Estimated by a model fitted to DFT

Ga(010) on LaOBr(001) (matlockite structure) by surrogate r2SCAN+rVV10 (remark: this method failed a lab check: a work of adhesion's change between two substrates) → interfacial cleavage energy 0.33 J/m2
film of V₃B₂(110) on Te₂O₅(100) by surrogate r2SCAN+rVV10 (remark: this method failed a lab check: work of separation) → work of separation (WoS) 5.99 J/m2
film of InGaSb₂(001) [zincblende (100)] on InAs(100) by surrogate r2SCAN+rVV10 → work of separation (WoS) 1.93 J/m2
film of TiAlN₂(001) [rock salt (100)] on Pt₂Si(101) by surrogate r2SCAN+rVV10 → work of separation (WoS) 2.65 J/m2
film of SrMg(110) on Pt(110) by surrogate r2SCAN+rVV10 → work of separation (WoS) 3.76 J/m2
film of HfN(100) on ZnPdF₆(123̄2) by surrogate r2SCAN+rVV10 (remark: this method failed a lab check: work of separation) → work of separation (WoS) 5.51 J/m2
film of YB₂(101̄1) on Ti₅Si₄(101) by surrogate r2SCAN+rVV10 → work of separation (WoS) 2.82 J/m2
film of Pt₂Si(101) on PtCoO₂(011̄2) by surrogate r2SCAN+rVV10 → work of separation (WoS) 1.76 J/m2
Ir(111) bonded to Si-terminated caesium chloride-structured RuSi(111) by surrogate r2SCAN+rVV10 (remark: this method has passed no lab check, and failed one on pairs that react) → interfacial cleavage energy 4.34 J/m2
Pmmn Cu3Ge(100) on Fm-3m Ag(100) by surrogate r2SCAN+rVV10 → work of separation (WoS) 2.16 J/m2
film of Ag₃PS₄(100) on Rb₂PtS₂(011) by surrogate r2SCAN+rVV10 → work of separation (WoS) 0.58 J/m2
Fm-3m Co2FeSi(111) on Pmmn Cu3Al(100) by surrogate r2SCAN+rVV10 → work of separation (WoS) 3.56 J/m2
Pm-3m LaPd3(100) on Pnma P2O5(100) by surrogate r2SCAN+rVV10 (remark: this method failed a lab check: work of separation) → work of separation (WoS) 0.7 J/m2
film of KMgH₃(110) on SrS(100) by surrogate r2SCAN+rVV10 → work of separation (WoS) 0.47 J/m2
film of Ir(111) on SrRuO₃(010) by surrogate r2SCAN+rVV10 → work of separation (WoS) 2.58 J/m2
Pm-3m Ni3Si(110) on Im-3m Ir3Ge7(110) by surrogate r2SCAN+rVV10 → work of separation (WoS) 3.66 J/m2